Surrogate-model predictions for possibly hypothetical materials (not first-principles results):

| Crystal | Symmetry | System | Theory | Remark | Result |
|---|---|---|---|---|---|
| amorphous 91.9SiO₂·4.9Al₂O₃·3.2Y₂O₃ | - | - | ML-r²SCAN+rVV10 | a learned potential made the glass | density 2.4 g/cm³ |
| Al3Pd4Au4 | I-43m | - | ML-r2SCAN | - | energy of formation -0.5 eV/atom |
| Sr2SiTeS2 | Imm2 | (010) surface, from the bulk band edges | ML-HSE06 | - | ionization energy 4.3 eV |
| Tl (0001)/corundum-type In₂O₃ (112̄0) stack | - | - | ML-r²SCAN+rVV10 | this method failed a lab check | work of separation 0.9 J/m² |
| Y0.5Bi0.5Al0.75Sc0.25O3/SrHf0.5Ti0.5O3 on SrTiO3(001) | - | - | an ML model of a dielectric-dependent hybrid + SOC | this method failed a lab check | electron barrier from the first layer into the second -0.4 eV |
| CrGeVO₆ | P4₂nm | - | ML-HSE06 | - | estimated band gap 1.8 eV |
| largely disordered Y3Pb on amorphous HfSiO4 | - | - | ML-r2SCAN | a learned potential made the glass | unrelaxed work of separation 3.3 J/m² |
| CaZrGe2O7 | C2 | - | ML-r2SCAN | - | hole mass 3 m_e |
| YIr/ZnO (0001) interface | - | - | ML-r2SCAN | - | interface energy -2.3 J/m² |
| AgTaO₃/YAlₓSc₁₋ₓO₃ (x = 0.5) (substrate: LaInO₃(001)) | - | - | an ML model of a dielectric-dependent hybrid + SOC | this method failed a lab check | electron barrier from the first layer into the second 2.4 eV |
| amorphous Zr₀.₉Mg₀.₁O₁.₁₆N₀.₅ on 4H-SiC | - | - | ML-r²SCAN with hybrid band edges | a learned potential made the glass; this method failed a lab check | electron barrier -0.3 eV |
| YMgZnSiNi₂ | C222 | - | ML-PBEsol + SOC | - | phonon-limited resistivity at 300 K 19 μΩ cm |